According to ML-r2SCAN with spin–orbit coupling, monoclinic PtGeS3 [C2/m] has a conduction band spin splitting parameter α_c of 0.000 eV Å.

According to ML-r2SCAN with spin–orbit coupling, rhombohedral Hf2Ru3Sb2 [R3m] has a conduction band spin splitting parameter α_c of 0.200 eV Å.

According to ML-r2SCAN with spin–orbit coupling, monoclinic SbO2 [C2/c] has a conduction band spin splitting parameter α_c of 0.000 eV Å.

According to ML-r2SCAN with spin–orbit coupling, rhombohedral HfTi7V16O56 [R-3] has a conduction band spin splitting parameter α_c of 0.000 eV Å.

At the ML-r2SCAN with spin–orbit coupling level, rhombohedral ScGaO3 [R-3] shows a conduction band spin splitting parameter α_c of 0.000 eV Å.

At the ML-r2SCAN with spin–orbit coupling level, rhombohedral KBrF2 [R-3m] shows a conduction band spin splitting parameter α_c of 0.000 eV Å.

At the ML-r2SCAN with spin–orbit coupling level, SrSnS2 [Cm] shows a conduction band spin splitting parameter α_c of 1.113 eV Å.

According to ML-r2SCAN with spin–orbit coupling, monoclinic CsY(TeO4)2 [C2] has a conduction band spin splitting parameter α_c of 0.065 eV Å.

According to ML-r2SCAN with spin–orbit coupling, monoclinic S14H10ClN3Ca [C2/c] has a conduction band spin splitting parameter α_c of 0.000 eV Å.

At the ML-r2SCAN with spin–orbit coupling level, orthorhombic PbCdO3 [Pnma] shows a conduction band spin splitting parameter α_c of 0.000 eV Å.

According to ML-r2SCAN with spin–orbit coupling, triclinic SrYMgAu2F5 [P-1] has a conduction band spin splitting parameter α_c of 0.000 eV Å.

According to ML-r2SCAN with spin–orbit coupling, Pb10H9Cl4N3Pt [C2221] has a conduction band spin splitting parameter α_c of 0.456 eV Å.

According to ML-r2SCAN with spin–orbit coupling, rhombohedral NaCdBr3 [R-3] has a conduction band spin splitting parameter α_c of 0.000 eV Å.

At the ML-r2SCAN with spin–orbit coupling level, monoclinic Ca4PBr5 [C2/m] shows a conduction band spin splitting parameter α_c of 0.000 eV Å.

According to ML-r2SCAN with spin–orbit coupling, orthorhombic CdY2O4 [Imma] has a conduction band spin splitting parameter α_c of 0.000 eV Å.

At the ML-r2SCAN with spin–orbit coupling level, cubic K2MgPuO6 [Fm-3m] shows a conduction band spin splitting parameter α_c of 0.000 eV Å.

At the ML-r2SCAN with spin–orbit coupling level, triclinic Se16H16F6O12 [P-1] shows a conduction band spin splitting parameter α_c of 0.000 eV Å.

According to ML-r2SCAN with spin–orbit coupling, monoclinic Ca2MgS3 [C2/m] has a conduction band spin splitting parameter α_c of 0.000 eV Å.

According to ML-r2SCAN with spin–orbit coupling, C15H13CrO7S [P-1] has a conduction band spin splitting parameter α_c of 0.000 eV Å.

At the ML-r2SCAN with spin–orbit coupling level, monoclinic YInBi2O6 [C2] shows a conduction band spin splitting parameter α_c of 0.819 eV Å.

At the ML-r2SCAN with spin–orbit coupling level, orthorhombic Rb2CaICl3 [Immm] shows a conduction band spin splitting parameter α_c of 0.000 eV Å.

According to ML-r2SCAN with spin–orbit coupling, Sr2Sc2S5 [Ima2] has a conduction band spin splitting parameter α_c of 0.058 eV Å.

At the ML-r2SCAN with spin–orbit coupling level, trigonal Na2Bi2Ga2O7 [P-3m1] shows a conduction band spin splitting parameter α_c of 0.000 eV Å.

According to ML-r2SCAN with spin–orbit coupling, rhombohedral CsTlAl2Cl8 [R-3] has a conduction band spin splitting parameter α_c of 0.000 eV Å.